Estimated by a model fitted to DFT

Compound  Method  Work of separation [J/m2]
film of cubic strontium zirconate (110) on antiperovskite Sr₃BiN(110)  ML-r²SCAN+rVV10  0.61
film of hexagonal iron monostannide (0001) on hexagonal beryllium(0001)  ML-r²SCAN+rVV10  3.51